Ta₂₀.₄Ti₅.₁Ge₄.₅O₇₀.₁ glass was studied in ML-r²SCAN with HSE06's shift (remark: a learned potential made the glass; this method failed a lab check), where its index of refraction (n) for 633 nm light equals 2.08.
Within ML-r²SCAN with HSE06's shift, Te₂₃.₆Al₁₁.₆O₆₄.₇ glass (remark: a learned potential made the glass; this method failed a lab check) is found to have an index of refraction (n) for 633 nm light of 2.00.
amorphous Si61Ge39 oxynitride with 18% N was studied in ML-r²SCAN with HSE06's shift (remark: a learned potential made the glass; this method failed a lab check), where its index of refraction (n) for 633 nm light equals 1.64.
amorphous Zn90Te10 oxide was studied in ML-r²SCAN with HSE06's shift (remark: a learned potential made the glass; this method failed a lab check), where its index of refraction (n) for 633 nm light equals 2.07.
Within ML-r²SCAN with HSE06's shift, amorphous B46Si41Zr13 oxynitride with 43% N (remark: a learned potential made the glass; this method failed a lab check) is found to have an index of refraction (n) for 633 nm light of 1.80.
Si₁₇.₇Sn₈.₇Al₅.₆In₂.₈O₆₅.₃ glass was studied in ML-r²SCAN with HSE06's shift (remark: a learned potential made the glass; this method failed a lab check), where its index of refraction (n) for 633 nm light equals 1.67.
Si₃₀.₆Zr₃.₄Ca₁.₉Sr₁.₅O₄₅.₁N₁₇.₅ glass was studied in ML-r²SCAN with HSE06's shift (remark: a learned potential made the glass; this method failed a lab check), where its index of refraction (n) for 633 nm light equals 1.72.
amorphous La54P27N19 oxide was studied in ML-r²SCAN with HSE06's shift (remark: a learned potential made the glass; this method failed a lab check), where its index of refraction (n) for 633 nm light equals 1.88.